Estimated by a model fitted to DFT

estimated r2SCAN+rVV10 predicts that Fd-3m LiGa(110) on P6/mmm YCu5(0001) has a work of separation of 2.3 J/m². estimated r2SCAN+rVV10 predicts that Re (0001) [P6₃/mmc]/PbO (100) [Pbcm] (remark: this method failed a lab check: work of separation) has a work of separation of 1.1 J/m². estimated r2SCAN+rVV10 gives WC (10-10) [P-6m2]/Bi₂Ru₂O₇ (100) [Fd-3m] a work of separation of 1.6 J/m². estimated r2SCAN+rVV10 predicts that Im-3m Fe(110) on P63/mmc AgAlO2(10-10) (remark: this method failed a lab check: work of separation) has a work of separation of 2 J/m². estimated r2SCAN+rVV10 gives Ac (100) [Fm-3m]/Sm₂O₂S (0001) [P-3m1] (remark: this method failed a lab check: work of separation) a work of separation of 1.7 J/m². estimated r2SCAN+rVV10 predicts that Ru (0001) [P6₃/mmc]/Ta (111) [Im-3m] has a work of separation of 5.1 J/m². estimated r2SCAN+rVV10 predicts that Ge₂Sb₂Te₅ (0001) [P-3m1]/GdScO₃ (110) [Pnma] has a work of separation of 0.4 J/m². estimated r2SCAN+rVV10 predicts that the Ca (111)/wurtzite-structured BeO (10−10) interface (remark: this method failed a lab check: a work of adhesion's change between two substrates) has a work of separation of 0.5 J/m². estimated r2SCAN+rVV10 gives NbB₂ (0001) [P6/mmm]/Pt₂Ge₃ (100) [Pnma] a work of separation of 4 J/m². estimated r2SCAN+rVV10 predicts that F-43m GaSb(110) on Imma NiFe2O4(100) [spinel (110)] has a work of separation of 1.5 J/m². estimated r2SCAN+rVV10 predicts that PtCoO₂ (01-12) [R-3m]/YPt₃ (100) [Pm-3m] has a work of separation of 2.7 J/m². estimated r2SCAN+rVV10 gives I-42d CuGaS2(110) on P4/nmm SrHBr(001) a work of separation of 0.2 J/m². estimated r2SCAN+rVV10 gives Fm-3m NiSi2(111) on P21/c LaVO4(010) (remark: this method failed a lab check: work of separation) a work of separation of 0.8 J/m². estimated r2SCAN+rVV10 predicts that SnF₃ (100) [Fm-3m]/CdS (100) [F-43m] has a work of separation of 0.5 J/m². estimated r2SCAN+rVV10 gives TaSi₂ (0001) [P6₄22]/In₄Sn₃O₁₂ (001) [P-1] (remark: this method failed a lab check: work of separation) a work of separation of 2.2 J/m². estimated r2SCAN+rVV10 gives the Ni (001)/rock salt-structured LiCl (110) interface (remark: this method failed a lab check: a work of adhesion's change between two substrates) a work of separation of 0.8 J/m². estimated r2SCAN+rVV10 gives Im-3m Mo(100) on Fd-3m Bi2Ir2O7(100) a work of separation of 3.9 J/m². estimated r2SCAN+rVV10 predicts that Pm-3m CuAu3(100) on F-43m BN(100) (remark: this method failed a lab check: work of separation) has a work of separation of 1.8 J/m². estimated r2SCAN+rVV10 gives Ir₂P (100) [Fm-3m]/SrRuO₃ (010) [Pnma] a work of separation of 3.5 J/m². estimated r2SCAN+rVV10 predicts that TiGe₂ (111) [Fddd]/BaTe (100) [Fm-3m] (remark: this method failed a lab check: work of separation) has a work of separation of 0.6 J/m². estimated r2SCAN+rVV10 predicts that V₃Si (110) [Pm-3n]/PtSe₂ (0001) [P-3m1] has a work of separation of 3.1 J/m². estimated r2SCAN+rVV10 predicts that PrOBr (001) [P4/nmm]/PdSe (001) [P4₂/mbc] has a work of separation of 0.4 J/m². estimated r2SCAN+rVV10 gives La₂O₃ (01-11) [P-3m1]/Nd₂O₃ (01-11) [P-3m1] a work of separation of 2 J/m². estimated r2SCAN+rVV10 gives Pm-3m VTc(100) on Cmcm ZrSi2(010) a work of separation of 5 J/m².